Learned estimates of DFT results for materials that may not exist (not simulated directly):

crystal & symmetry & functional & transport spin polarization [%] \\
\hline
Ti$_7$Ir & Fm$\bar{3}$m & ML-r2SCAN & 13 \\
LaScCuZn & P4mm & ML-r2SCAN & -14 \\
Ca6Fe3IrRu2O18 & Pm & ML-r2SCAN+U & 87 \\
LaNiZn & P$\bar{6}$2m & ML-r2SCAN & 3 \\